ML estimates for possibly hypothetical materials (not first-principles results)

* Ba3Ti4Mn2Al6 [R-3m]: ML-r2SCAN meta-GGA states at Fermi level 0.566 per eV per atom
* Hf₅Si₁₁ [#21]: ML-r2SCAN meta-GGA states at Fermi level 0.261 per eV per atom